Estimates, from a fitted model

compound | ML-estimated enthalpy of formation [eV/atom]
Ca13Th: -0.02
Pu3Sc: -0.22
Y2.76Th0.24Fe5O12: -2.6
Ac2MgO4: -3.5
ThSiS4: -1.6
KNa3YPaF12: -3.7
UWS6 (P21/c): -0.9
Ce3Th2Si3C2: -0.67
K2PuBr6: -1.9
Ac2Te3: -1.8
UMn3: -0.12
PoS2: -0.05